Every entry in this file is a machine-learned estimate of what the listed functional would return, not a calculated or measured result. Some random noise has been added.

The value we adopt for the surrogate r2SCAN meta-GGA bulk-to-interface transfer energy (dopant energy at the best interface site minus that in the semiconductor) of In on a host lattice site at the buried interface of amorphous Ta0.6Si0.4O2.3-covered Si(100) (remark: an idealized interface; a learned potential made the glass) is -0.40 eV.
Property: work of separation (relaxed separated slabs minus the joined interface, per unit area, with the impurity on its preferred side); system: tetragonal zirconia-structured ZrO2(101) coated with Cu3Au(111), with 8.1e14 atoms/cm² of Cl at the boundary (remark: not checked against measurements); surrogate r2SCAN meta-GGA value: 0.05 J/m^2.
For the In(101)-on-baddeleyite-structured ZrO2(111) interface carrying S at 1/2 monolayer coverage (remark: this method failed a lab check: a work of adhesion's change between two substrates), the relaxed work of adhesion expected from surrogate r2SCAN+rVV10 is about 0.8 J/m^2.
Note that the surrogate r2SCAN meta-GGA relaxed adhesion energy (work per area to split the interface, minimized over which surface keeps the impurity) for CuAu(101) deposited over Cl at a dose of 3.2e14 cm^-2 on 4H-structured SiC(10-10) (remark: not checked against measurements) is about 0.9 J/m^2.
[surrogate r2SCAN meta-GGA] The segregation energy (negative when the best interface site is more stable than a site inside the semiconductor) for Si on the Ge sublattice where Au2Ga meets Ge(100) (remark: an idealized interface) is -0.1 eV.
If you need the segregation energy (dopant energy at the best interface site minus that inside the semiconductor) for S at a site normally held by Si at the interface of Si(111) with an overlayer of Cr (remark: an idealized interface), surrogate r2SCAN meta-GGA gives -2.8 eV.
The segregation energy (negative when the best interface site is more stable than a site inside the semiconductor) for an extra Al atom between lattice sites where amorphous Ca0.8Ge0.2O1.2 meets SiGe(100) (remark: an idealized interface; a learned potential made the glass), according to surrogate r2SCAN meta-GGA, is -3.38 eV.
Evaluating the dopant segregation energy (positive if the dopant prefers the semiconductor interior to every interface site) for Sb on a host lattice site at the interface between LaH2 (relaxed from COD 1538926) and Si(111) (remark: an idealized interface) with surrogate r2SCAN meta-GGA gives -1.15 eV.
In surrogate r2SCAN meta-GGA, the interface segregation energy (referenced to the dopant inside the semiconductor, negative if the best interface site attracts it) associated with one N atom in an interstitial position at the interface of Si(111) with an overlayer of Ni3Ge (Cu3Au type) (remark: an idealized interface) is about -2.4 eV.
The surrogate r2SCAN+rVV10 functional places the relaxed work of separation (cost per unit area of detaching the film, with the impurity on the more favourable face) for Cr(110) on N-terminated tungsten carbide-structured TaN(0001) with a sheet density of 1.0e15 O atoms per cm² trapped beneath the film (remark: this method has passed no lab check, and failed one on pairs that react) at 1.3 J/m^2.
When NiAl(110) on ThO2(111) with C at an areal density of 5.3 nm^-2 trapped beneath the film (remark: this method failed a lab check: a work of adhesion's change between two substrates) is treated with surrogate r2SCAN+rVV10, the relaxed adhesion energy (work per area to split the interface, minimized over which surface keeps the impurity) is 1.0 J/m^2.
With the surrogate HSE06 hybrid DFT functional, the binding energy (cost of moving the two defects far apart, all species neutral) for a defect pair in single-layer WSe2 with the C-on-Se substitution next to the Cl_Se substitutional defect works out to about 1.50 eV.
Here the binding energy (neutral pair from neutral constituents, positive = bound) for the Mo(Ge)–H(i) center in rutile GeO2 (P42/mnm) is given by surrogate HSE06 hybrid DFT as 2.53 eV.
With the surrogate r2SCAN meta-GGA functional, the minimum segregation energy (interface minus semiconductor interior, at the most favourable site) for Co at an interstitial site at the junction of Mg2La and Si(111) (remark: an idealized interface) works out to about -2.5 eV.
Entry for interstitial Pd next to interstitial Zn in diamond-cubic Ge (Fd-3m): surrogate HSE06 hybrid DFT association energy (neutral pair from neutral constituents, energy released on pairing) = 0.9 eV.
The predicted relaxed separation energy per unit area for Au(001) on CoSi(110) with Mg at a coverage of 0.80 ML trapped beneath the film (remark: not checked against measurements), using surrogate r2SCAN meta-GGA, is about 2.3 J/m^2.
We consider an interface between WGe2 and Si(110) containing C on a host lattice site (remark: an idealized interface), for which the surrogate r2SCAN meta-GGA dopant segregation energy (positive if the dopant prefers the semiconductor interior to every interface site) is -0.2 eV.
